Calculated results with some random noise added

When the Mg–C complex (Mg(Hf)–C(O)) in ferroelectric orthorhombic hafnium(IV) oxide is calculated with approximate HSE, the binding energy (positive if they attract) (C_O(-2) + Mg_Hf(-2) → C_O–Mg_Hf(-4)) is -1.27 eV.